Estimates, from a fitted model

Columns: ML-estimated incompressibility [GPa]; ML-estimated thermal conductivity [W/mK]; ML-estimated melting point [kelvin]; ML-estimated maximum zone-centre phonon frequency [cm^-1]
Ni0.44Mn0.56: 113 35.2 1406 290
Mg4Ga8SiGe3C8: 108 4.68 1271 810
ScHS2: 34.5 4.70 1102 1700
FeCoO3: 223 11.1 1670 650
Co2FeF6: 99 3.55 1245 530
Nd1.86Ce0.14CuO4: 139 3.64 2011 550
Ca0.85Ag0.15PtF6: 19.2 1.59 813 620
LuNb6Ge6: 163 8.4 2057 320
CaVSeO5F: 56 1.69 1078 990
TbNa(SiO3)2: 90 2.72 1679 1100
Sr2CaCu2(AsO4)2: 75 1.32 1394 800
SiGe0.5085Sn0.5085Ta0.015: 74 13.4 978 430
Mn6Sn2O: 78 3.76 1300 360
RuCu5: 165 28.7 1203 270
Ti0.7Hf0.3B2: 249 91 3458 880
MgAu2C4N4: 19.8 2.72 639 2300
Rb3SeH: 15.7 1.01 819 690
Ti3Te4: 54 1.54 1497 260
Co2CrReO6 (No. 225): 196 4.87 1673 710
Pr15NbFe6Pt2Rh18: 116 5.8 1286 250
HfNbTiC: 160 23.5 2210 610
Fe(ClO3)3 (P63): 23.6 2.46 451 1200
Al0.84Ga0.16PO4 (No. 20): 23.4 3.17 1183 1200
CeSiS4: 52 1.62 1539 560